Surrogate-model predictions

When ScAl<sub>3</sub>(100) grown on TlCl(100) is calculated with surrogate r2SCAN+rVV10 (remark: this method failed a lab check: work of separation), the separation work is 0.6 J/m².
When Be(0001) on La<sub>2</sub>SiO<sub>5</sub>(−101) (X1 oxyorthosilicate type) is calculated with surrogate r2SCAN+rVV10 (remark: this method failed a lab check: a work of adhesion's change between two substrates), the ideal work of separation (W<sub>sep</sub>) is 1 J/m².
When Fm-3m Yb(100) on I4/m Hf5Te4(110) is calculated with surrogate r2SCAN+rVV10, the separation work is 1.3 J/m².
We ran surrogate r2SCAN+rVV10 on CoAsS(010) grown on BaSb<sub>2</sub>O<sub>6</sub>(10-12) and found that its separation work is 1 J/m².
When Ca(111) on KCl(001) (rock salt type) is calculated with surrogate r2SCAN+rVV10 (remark: this method failed a lab check: a work of adhesion's change between two substrates), the ideal work of separation (W<sub>sep</sub>) is 0.2 J/m².
When Mo<sub>3</sub>Ge(100) grown on CdUO<sub>4</sub>(010) is calculated with surrogate r2SCAN+rVV10 (remark: this method failed a lab check: work of separation), the separation work is 2.1 J/m².
When Fm-3m Al(100) on Fm-3m KCl(100) is calculated with surrogate r2SCAN+rVV10 (remark: this method failed a lab check: work of separation), the separation work is 0.2 J/m².
We ran surrogate r2SCAN+rVV10 on P4/mmm FePt(001) on Pbcm CaNb2O4(100) (remark: this method failed a lab check: work of separation) and found that its separation work is 1.6 J/m².
We ran surrogate r2SCAN+rVV10 on SrAg<sub>5</sub>(10-10) grown on BeAl<sub>2</sub>O<sub>4</sub>(100) (remark: this method failed a lab check: work of separation) and found that its separation work is 2.6 J/m².
When P43212 Cu2S(100) on Cmce BaB2Se6(001) is calculated with surrogate r2SCAN+rVV10, the separation work is 0.3 J/m².
We ran surrogate r2SCAN+rVV10 on P63mc AlN(0001)A on Pnma GdAlO3(001) and found that its separation work is 2.9 J/m².
We ran surrogate r2SCAN+rVV10 on P-62m Pd2Si(0001) on P-3m1 Nd2O3(0001) (remark: this method failed a lab check: work of separation) and found that its separation work is 1.3 J/m².
When MoB<sub>2</sub>(10-14) grown on LiRhO<sub>2</sub>(0001) is calculated with surrogate r2SCAN+rVV10 (remark: this method failed a lab check: work of separation), the separation work is 0.8 J/m².
We ran surrogate r2SCAN+rVV10 on Ir<sub>2</sub>Si(001) grown on ZrSiO<sub>4</sub>(110) (remark: this method failed a lab check: work of separation) and found that its separation work is 0.9 J/m².
We ran surrogate r2SCAN+rVV10 on Ta(110) on ZrSi<sub>2</sub>(001) (C49 type) (remark: this method has passed no lab check, and failed one on pairs that react) and found that its ideal work of separation (W<sub>sep</sub>) is 3.7 J/m².
When LaPd<sub>3</sub>(100) grown on HfSi<sub>2</sub>(010) is calculated with surrogate r2SCAN+rVV10, the separation work is 4.1 J/m².